Properties predicted by machine learning for real and hypothetical materials (not calculations)

* ordered Ca3Mg2.5Zn0.5In3Sn (space group P1): ML-r²SCAN formation energy -0.44 eV/atom
* ordered GaAs0.25P0.75 (space group Amm2): ML-r²SCAN average LTC at 300 K excluding isotope scattering, from r2SCAN Boltzmann transport calculations 50 W/mK